# Surrogate-model predictions for possibly hypothetical materials (not first-principles results)

ML-hybrid DFT (HSE06) run on hexagonal Sc2N (P63mc) finished: estimated energy band gap = 0.00 eV
ML-hybrid DFT (HSE06) run on monoclinic CoPtSb6 (C2/m) finished: estimated energy band gap = 0.00 eV
ML-hybrid DFT (HSE06) run on monoclinic Rb3NdCrRuO9 (P21) (remark: 4f levels left out) finished: estimated energy band gap = 2.23 eV
ML-hybrid DFT (HSE06) run on AgTaF6 (Fd-3m) finished: estimated energy band gap = 5.63 eV
ML-DD-r2SCANH with spin-orbit coupling run on cubic CsY3Hf2Mo2O15 (Fd-3m) finished: estimated energy band gap = 4.01 eV
ML-HSEsol run on cubic KSr4La2B4N9 (Im-3m) finished: estimated energy band gap = 2.80 eV
ML-hybrid DFT (HSE06) run on hexagonal Ca3V2O3S4 (P63) finished: estimated energy band gap = 1.55 eV
ML-DD-r2SCANH with spin-orbit coupling run on monoclinic K3La2AcS6 (C2/m) finished: estimated energy band gap = 4.34 eV